- orthorhombic P(010) grown on trigonal BaMg2P2(0001), coincidence cell 2: ML-r2SCAN+rVV10 with HSE06 band edges valence offset (film less substrate) 0.17 eV